Estimates from a network trained on simulations

With ML-PBEsol, we obtain for MAX-phase Zr2CGa a K0 of 137 GPa. Calculations on 1L-ZrSe2 on a Rh(111) electrode with ML-r²SCAN+rVV10 yield an unrelaxed work of separation W_sep of 1.6 J/m². With ML-HSE06, we obtain for amorphous Ge–Te–Se (25 at.% Ge, 62 at.% Te and 13 at.% Se) (remark: a learned potential made the glass) a predicted band gap (tail states excluded) of 1.4 eV. Calculations on Ag20 In3 Pd2 Rh36 (space group Im-3) with ML-r2SCAN yield a modulus of rigidity of 60 GPa. Calculations on I8 In3 Na1 (space group C2/m) with ML-HSE06 yield a predicted band gap Eg of 2.5 eV. With ML-r²SCAN+rVV10 with HSE06 band edges, we obtain for Fm-3m Cu(100) on P2/c ScTaO4(010) (remark: this method failed a lab check) a ΦBn of 1.5 eV. Calculations on crystalline Mo3NbC4 on amorphous HfSiO4 with ML-r2SCAN (remark: a learned potential made the glass; this method failed a lab check) yield a Φm,eff of 4.6 eV. Calculations on Al1 K2 P2 Rh1 (space group Ibam) with ML-HSE06 yield a predicted band gap Eg of 0.0 eV.